Estimated by a model fitted to DFT

crystal  functional  remark  W_sep [J/m^2]
Nb5Si3(101) on top of Hf3AlN(001)  ML-r2SCAN+rVV10  -  3.97
hexagonal C(0001) on top of Ni3Si(110)  ML-r2SCAN+rVV10  -  1.27
SrMg2N2(10-11) on top of PbO(100)  ML-r2SCAN+rVV10  -  0.43
Pnma BaBr2(100) on I-42d SiO2(110)  ML-r2SCAN+rVV10  -  1.1
Ni3Si(100) on top of RbO(001)  ML-r2SCAN+rVV10  this method failed a lab check: work of separation  0.55
Hf3Ge2(110) on top of ZrSi(001)  ML-r2SCAN+rVV10  -  3.99
RuSb2(110) on top of Ga2AsP(100) [zincblende (110)]  ML-r2SCAN+rVV10  -  0.8
Nb2C(100) on top of Ta3B2(100)  ML-r2SCAN+rVV10  -  4.74
Pt3Te4(0001) on top of NdMg2(111)  ML-r2SCAN+rVV10  -  1.92
Fm-3m LaBi(100) on Pm-3m BaSnO3(100)  ML-r2SCAN+rVV10  this method failed a lab check: work of separation  1.47
ZrTe5(010) on top of Co2FeGa(111)  ML-r2SCAN+rVV10  -  1.58
PdAs2(111) on top of La2O2Te(102)  ML-r2SCAN+rVV10  this method failed a lab check: work of separation  0.94
SrPd2(111) on top of Nb2AlC(0001)  ML-r2SCAN+rVV10  -  2.78
LuMg(100) on top of HfB2(11-20)  ML-r2SCAN+rVV10  -  3.89
RhF3(10-14) on top of cubic C(110)  ML-r2SCAN+rVV10  -  2.81
ferroelectric orthorhombic ZrO2(110) on top of InF3(10-14)  ML-r2SCAN+rVV10  -  2.86
I4/mmm Gd2BiO2(101) on Fdd2 Y3Ge5(010)  ML-r2SCAN+rVV10  -  1.33
FeB(210) on top of Li3NbO4(100)  ML-r2SCAN+rVV10  this method failed a lab check: work of separation  0.92
Fm-3m PbS(100) on P-3m1 TiS2(0001)  ML-r2SCAN+rVV10  -  0.54
P4/mmm PdHg(101) on Pm-3m ScPt3(110)  ML-r2SCAN+rVV10  -  2.81
SrCl2(110) on top of Ba3As14(010)  ML-r2SCAN+rVV10  -  0.36
P-4m2 InGaP2(100) [zincblende (110)] on F-43m GaP(100)  ML-r2SCAN+rVV10  -  0.98
TmTl(111) on top of B6P(01-12)  ML-r2SCAN+rVV10  this method failed a lab check: work of separation  2.65
Pm-3m ZrIr3(100) on I4/mmm HfH2(101)  ML-r2SCAN+rVV10  -  4.59